Estimated by a model fitted to DFT

ML-predicted r²SCAN+rVV10 gives an InAs(110)/CdF$_2$(110) stack an ideal work of separation of 0.66 J/m2.
ML-predicted r²SCAN+rVV10 gives a TaNi$_2$(001)/Cu$_3$Al(100) stack an ideal work of separation of 3.8 J/m2.
ML-predicted r²SCAN+rVV10 gives the LiCl(001)–Na(110) interface (remark: this method failed a lab check: a work of adhesion's change between two substrates) an ideal work of separation of 0.25 J/m2.
ML-predicted r²SCAN+rVV10 predicts that P63/mmc Cd(10-10) on P63/mmc Tc(0001) has an ideal work of separation of 2.63 J/m2.